Mg3NiY3Sn2 [P1]; ML-r2SCAN; K 61 GPa
Al7 In1 O12 [R-3]; ML-r2SCAN; K 239 GPa
Nb1 Ni2 Pb6 [C222]; ML-r2SCAN; K 58 GPa
MgZn4Se5 [R3m]; ML-r2SCAN+rVV10; K 62 GPa
YNi2B2C [I4/mmm]; ML-r2SCAN; K 196 GPa
Te1 Th2 Zn2 [P-6m2]; ML-r2SCAN; K 83 GPa
C2 La1 Sc1 [Pnma]; ML-r2SCAN; K 103 GPa
Ag3BiO3 [R3c]; ML-r2SCAN; K 52 GPa
Al1 Ca4 Ga3 [Pmm2]; ML-r2SCAN; K 38 GPa
Ga2 Mg1 O6 Sn1 [R3]; ML-r2SCAN; K 189 GPa
NaC6O2Br4 [P212121]; ML-r2SCAN; K 12 GPa
Ga1 Ge3 Li2 Rh4 [P-4m2]; ML-r2SCAN; K 141 GPa